Estimated by a model fitted to DFT

We ran estimated HSE06 on a single Cu interstitial with the V_W defect as its nearest neighbour in bulk 2H-WSe2 (remark: shallow levels aren't counted) and found that its +1/0 level, VBM-referenced is 0.01 eV. When the Cl-on-Si substitution directly beside the As_Si substitutional defect in silicon is calculated with ML-HSE06, the stabilization energy of the pair in As_Si(+1) + Cl_Si(0) → As_Si–Cl_Si(+1) is 1.15 eV. When a complex of the Cu_i defect and a single Ge atom replacing Si at nearest-neighbour separation in 4H-SiC is calculated with estimated HSE06 (remark: shallow levels aren't counted), the ε(+1/-1) referenced to the valence band edge is 2.7 eV. We ran ML-estimated HSE06 on interstitial Cu next to interstitial Cu in α-quartz SiO2 and found that its binding energy (positive if they attract) (Cu_i(+1) + Cu_i(+1) → Cu_i–Cu_i(+2)) is -0.91 eV. We ran surrogate HSE06 on the Ca_Al-Na_Al pair in α-Al2O3 and found that its energy lowering upon pairing, Ca_Al(+1) + Na_Al(+1) → Ca_Al–Na_Al(+2) is 0.99 eV. We ran ML-HSE06 on the nearest-neighbour pair of an extra H atom between lattice sites and the Na interstitial in monoclinic HfO2 (P21/c) and found that its binding energy (positive if they attract) (H_i(-1) + Na_i(+1) → H_i–Na_i(0)) is 0.54 eV. When one As atom in place of a host O atom directly beside the Na interstitial in orthorhombic Si2N2O is calculated with ML-HSE06, the complex binding energy, As_O(0) + Na_i(+1) → As_O–Na_i(+1) is 0.39 eV. We ran ML-HSE06 on Nb on the C site paired with an extra, interstitial C atom in diamond (remark: shallow levels aren't counted) and found that its thermodynamic charge transition level (+2/+1) from the valence band is 0.23 eV. When substitutional C on the N sublattice beside an As_Al substitution in w-AlN is calculated with ML-HSE06 (remark: shallow levels aren't counted), the ε(+2/+1) referenced to the valence band edge is 0.06 eV. We ran ML-HSE06 on the Al_Zr-Ba_Zr complex in m-ZrO2 and found that its equilibrium binding energy at the conduction band's bottom is 0.57 eV. We ran ML-estimated HSE06 on Sn at a Si site next to an extra, interstitial C atom in β-Si3N4 and found that its pair binding energy (Sn_Si(0) + C_i(-2) → Sn_Si–C_i(-2)) is 0.82 eV. When P on S's site next to Sb on Mo's site in bulk 2H-MoS2 is calculated with ML-HSE06, the neutral binding energy is 0.15 eV. We ran estimated HSE06 on the Al_Zn-O_i complex in wurtzite ZnO and found that its binding energy (positive if they attract) (Fermi level at the valence band's top) is -0.44 eV. We ran ML-predicted r2SCAN on Nb migration by the interstitial mechanism in CdTe (F-43m) (zinc-blende, charge +5) and found that its migration enthalpy is 1.68 eV. When the Ga monovacancy and S substituting for N side by side in wurtzite GaN (P63mc) is calculated with ML-predicted HSE06, the pair binding energy at total charge -2 is 2.9 eV. We ran surrogate r2SCAN on Mn on interstitial sites with charge +1 in GeO2 (α-quartz) and found that its migration barrier is 0.36 eV. We ran ML-HSE06 on an extra, interstitial nitrogen atom beside a carbon atom at an interstitial site in bixbyite Sc2O3 and found that its complex binding energy for total charge -5 is -0.75 eV. We ran surrogate HSE06 on interstitial Hf diffusion in Cu2O (Pn-3m) (cuprite, charge +2) and found that its migration enthalpy is 1.02 eV. When one Ag atom in place of a host B atom and an empty B lattice site on neighbouring sites in cubic BN is calculated with ML-predicted HSE06, the binding energy evaluated at the valence band's top is 2.83 eV. We ran ML-HSE06 on a Zn atom occupying a Ce site beside an Al_Ce substitution in ceria (CeO2) (Fm-3m) and found that its fixed-charge binding energy (q = -3) is 0.24 eV. When an empty Ti lattice site with Zr on the Ti sublattice as its nearest neighbour in anatase TiO2 is calculated with ML-estimated HSE06, the pair binding energy (Zr_Ti(0) + v_Ti(-4) → Zr_Ti–v_Ti(-4)) is 0.07 eV. When interstitial Cr next to interstitial F in periclase (MgO) is calculated with estimated HSE06, the equilibrium binding energy at mid-gap is 1.12 eV. When the -1 state of vacancy-mediated Nb_In (V_In partner) in InP (F-43m) (zinc-blende) is calculated with ML-estimated r2SCAN, the migration enthalpy is 1.76 eV. We ran ML-predicted HSE06 on Be occupying one In site as a nearest neighbour of substitutional Sc on the In site in bixbyite In2O3 (Ia-3) (remark: shallow levels aren't counted) and found that its energy of the 0/-1 transition above the valence band top is 1.24 eV.